The following values are all machine-learning estimates of the named functional's results, rather than calculations or measurements. Some random noise has been added.

System: the P-on-Hf substitution next to a single C atom replacing O in polar orthorhombic HfO2; functional: estimated HSE06; association energy (energy released on pairing, with all species neutral): 4.9 eV.
The estimated HSE06 value of the neutral binding energy (referenced to the two isolated neutral defects, positive if pairing is favoured) for W occupying one Si site directly beside Zr at an interstitial site in SiGe, ordered as zinc blende (the real alloy is random) is 2.36 eV.
What does estimated HSE06 give for the binding energy (cost of moving the two defects far apart, all species neutral) of the Cr_i defect and one Ti atom in an interstitial position on neighbouring sites in germanium? 1.4 eV.
Here the interfacial dopant segregation energy for an interface between NbCrN and Si(001) containing one Bi atom in place of a host Si atom (remark: an idealized interface) is given by estimated r2SCAN as -1.1 eV.
The estimated HSE06 result for the pair dissociation energy (energy needed to split the neutral pair into isolated neutral defects) of a complex of C substituting for Si and the Br_Si substitutional defect at nearest-neighbour separation in SiGe, ordered as zinc blende (the real alloy is random) is 0.6 eV.
Q: What is the estimated r2SCAN dopant segregation energy (positive if the dopant prefers the semiconductor interior to every interface site) for B occupying one Ge site at the boundary between Ge(111) and a film of TaGe2 (remark: an idealized interface)? A: about -0.2 eV.
System: silicon containing the F interstitial attached to the vacancy-dopant cluster Ga3V (remark: all defects neutral); functional: estimated HSE06; binding energy of the added interstitial: about 3.13 eV.
The estimated r2SCAN data give the bulk-to-interface transfer energy (dopant energy at the best interface site minus that in the semiconductor) for one W atom in an interstitial position at the YGe/Si(110) interface (remark: an idealized interface) as -3.2 eV.
With the estimated HSE06 functional, the defect-pair binding energy for Nb occupying one Zr site adjacent to the B_i defect in monoclinic ZrO2 (remark: all defects neutral) works out to 0.0 eV.
What does estimated HSE06 give for the pair stabilization energy (energy saved by combining two neutral defects into a neutral complex) of the first-neighbour pair formed by Se occupying one Ge site and Na at a site normally held by Si in SiGe, ordered as zinc blende (the real alloy is random)? 3.09 eV.
